Machine-learning estimates, not calculations

Compound  Method  Remark  Result
SiO2(0001) (quartz structure)/AgMg(110) interface  ML-predicted r2SCAN+rVV10  this method failed a lab check: a work of adhesion's change between two substrates  reversible work per unit area to separate the interface into two free surfaces 0.3 J m-2
Sn(100) on ZrC(110) (rock salt structure)  ML-predicted r2SCAN+rVV10  this method has passed no lab check, and failed one on pairs that react  reversible work per unit area to separate the interface into two free surfaces 2.7 J m-2
TaC(100) on a Pb(100) substrate  ML-predicted r2SCAN+rVV10  -  work per unit area to separate the interface into two free surfaces 1 J m-2
NiAl(110) on a LuPd(110) substrate  ML-predicted r2SCAN+rVV10  -  work per unit area to separate the interface into two free surfaces 2.8 J m-2
LaZn(110) on a B(01-12) substrate  ML-predicted r2SCAN+rVV10  this method failed a lab check: work of separation  work per unit area to separate the interface into two free surfaces 3.3 J m-2
Pm-3m K3OI(100) on I41/a CaMoO4(001)  ML-predicted r2SCAN+rVV10  -  work per unit area to separate the interface into two free surfaces 1.2 J m-2
NbN(001) (rock salt structure)/Bi(0001) interface  ML-predicted r2SCAN+rVV10  this method has passed no lab check, and failed one on pairs that react  reversible work per unit area to separate the interface into two free surfaces 0.9 J m-2
PtSn(10-10) on a NbTe4(100) substrate  ML-predicted r2SCAN+rVV10  -  work per unit area to separate the interface into two free surfaces 0.7 J m-2
In2Ge2O7(010) on a SrCl2(111) substrate  ML-predicted r2SCAN+rVV10  -  work per unit area to separate the interface into two free surfaces 0.8 J m-2
ZrIr3(100) on a NbSe2(0001) substrate  ML-predicted r2SCAN+rVV10  -  work per unit area to separate the interface into two free surfaces 2.5 J m-2
NiSi(111) (MnP structure)/Ta(110) interface  ML-predicted r2SCAN+rVV10  this method has passed no lab check, and failed one on pairs that react  reversible work per unit area to separate the interface into two free surfaces 4.4 J m-2
Pt2Ge(10-11) on a CaI2(0001) substrate  ML-predicted r2SCAN+rVV10  this method failed a lab check: work of separation  work per unit area to separate the interface into two free surfaces 0.5 J m-2
Gd2BiO2(103) on a Sc2O2S(0001) substrate  ML-predicted r2SCAN+rVV10  this method failed a lab check: work of separation  work per unit area to separate the interface into two free surfaces 1 J m-2
Ta5Si3(101) on a hexagonal GaN(10-10) substrate  ML-predicted r2SCAN+rVV10  this method failed a lab check: work of separation  work per unit area to separate the interface into two free surfaces 2.6 J m-2
Ni3N(10-11) on a PdAs2(110) substrate  ML-predicted r2SCAN+rVV10  -  work per unit area to separate the interface into two free surfaces 3 J m-2
Hf2Si(001) on a PdSb2(100) substrate  ML-predicted r2SCAN+rVV10  -  work per unit area to separate the interface into two free surfaces 3.5 J m-2
Pt2B(0001) on a LiI(100) substrate  ML-predicted r2SCAN+rVV10  this method failed a lab check: work of separation  work per unit area to separate the interface into two free surfaces 0.8 J m-2
SrO2(001) on a ZnO(10-10) substrate  ML-predicted r2SCAN+rVV10  -  work per unit area to separate the interface into two free surfaces 0.7 J m-2
Nb(110) on a RbLuO2(10-14) substrate  ML-predicted r2SCAN+rVV10  this method failed a lab check: work of separation  work per unit area to separate the interface into two free surfaces 0.9 J m-2
Sb(0001) on a TiN(100) substrate  ML-predicted r2SCAN+rVV10  -  work per unit area to separate the interface into two free surfaces 0.7 J m-2
LaZn(111) on a FePt(001) substrate  ML-predicted r2SCAN+rVV10  -  work per unit area to separate the interface into two free surfaces 3.3 J m-2
Cmcm CsCuO(010) on Pnma SrCaSi(100)  ML-predicted r2SCAN+rVV10  -  work per unit area to separate the interface into two free surfaces 0.9 J m-2
SrHBr(001) on a cubic ZnS(100) substrate  ML-predicted r2SCAN+rVV10  -  work per unit area to separate the interface into two free surfaces 0.2 J m-2
KCuO2(110) on a MgPSe3(0001) substrate  ML-predicted r2SCAN+rVV10  -  work per unit area to separate the interface into two free surfaces 0.2 J m-2